Estimates from a network trained on simulations for materials that may not exist

| Formula | Symmetry | Functional | Refractive index |
|---|---|---|---|
| Na9Ag3P4S16 | Pbcn, #60 | ML-HSE06 | 2.02 |
| Sr2In2O5 | Ibca | ML-r²SCAN | 1.98 |
| LiCrTiS4 | Cm | ML-r²SCAN and PBEsol+U | 3.62 |
| Sr2Hf7O16 | R-3, #148 | ML-PBE0, of the electrons alone, at long wavelengths | 1.99 |
| CuFeGaO4 | Imma, #74 | ML-HSE06 | 2.18 |
| Mg4V3As4O20 | P21 | ML-HSE06 | 1.85 |
| Sc3(TeO6)(BO3) | P63, #173 | ML-r²SCAN | 1.98 |
| Ca2PdWO6 | P21/c, #14 | ML-r²SCAN+U and HSE06 | 2.24 |